ML-DFT-r2SCAN gives the (110) face of As2O5 (Pmmn) an ionization energy of 8.78 eV.

ML-r2SCAN+rVV10 gives the (01-12) face of Se3Te3 (R-3) an ionization energy of 5.18 eV.

ML-r2SCAN+rVV10 predicts that the (110) face of Be3PoS3Se2Zn3 (P1) has an ionization energy of 5.91 eV.

ML-DFT-r2SCAN predicts that the (102) face of Gd2GeO8W (I-4) has an ionization energy of 6.62 eV.

ML-r2SCAN+U gives the (010) face of Co2H3O9P3Pb (Cm) an ionization energy of 6.21 eV.

ML-DFT-r2SCAN gives the (001) face of BaSr2As2 (barium strontium arsenide) (Pnma) an ionization energy of 2.71 eV.

ML-DFT-r2SCAN predicts that the (31-2) face of RaMg4S5 (radium magnesium sulfide) (C2/m) has an ionization energy of 4.98 eV.

ML-DFT-r2SCAN predicts that the (10-10) face of Li2PbS2 (lithium lead sulfide) (P-3m1) has an ionization energy of 4.53 eV.

ML-r2SCAN+rVV10 gives the (110) face of ordered PbSe0.2S0.8 (C2/m) an ionization energy of 4.67 eV.

ML-r2SCAN+rVV10 predicts that the (101) surface of Na5SbTe (P4/mmm) has an ionization energy of 2.79 eV.

ML-DFT-r2SCAN predicts that the (120) surface of GaSF (Pmn21) has an ionization energy of 7.43 eV.

ML-r2SCAN+rVV10 predicts that the (001) face of Cd12HfS5Se9 (Pmm2) has an ionization energy of 6.01 eV.

ML-DFT-r2SCAN predicts that the (10-3) surface of Ba3B6O11F2 (P21) has an ionization energy of 5.53 eV.

ML-r2SCAN+rVV10 predicts that the (0001) face of CeSb3Te6 (R-3m) has an ionization energy of 4.98 eV.

ML-r2SCAN+D4 predicts that the (001) face of BaCuTe2 (P21/c) has an ionization energy of 4.13 eV.

ML-DFT-r2SCAN predicts that the (111) face of Fe2O9Te2 (Fdd2) has an ionization energy of 7.08 eV.

ML-r2SCAN+rVV10 gives the (111) face of CuF4NO (Fdd2) an ionization energy of 8.06 eV.

ML-r2SCAN+rVV10 predicts that the (101) surface of SiONH (Pnma) has an ionization energy of 6.07 eV.

ML-DFT-r2SCAN predicts that the (3-2-12) face of B6O18ScSr6Y (R-3) has an ionization energy of 5.40 eV.

ML-DFT-r2SCAN gives the (111) face of Cs2RbYBr6 (cesium rubidium yttrium bromide) (Fm-3m) an ionization energy of 5.66 eV.

ML-DFT-r2SCAN gives the (100) surface of LiCa2GdHf3ZrO12 (P41) an ionization energy of 5.11 eV.

ML-DFT-r2SCAN gives the (113) face of ordered CaSe0.75S0.25 (P4/mmm) an ionization energy of 4.96 eV.

ML-r2SCAN+U predicts that the (10-11) face of Fr3Fe2F9 (francium iron fluoride) (P63/mmc) has an ionization energy of 6.62 eV.

ML-DFT-r2SCAN predicts that the (101) face of K3TlP2 (potassium thallium phosphide) (P42/nmc) has an ionization energy of 2.55 eV.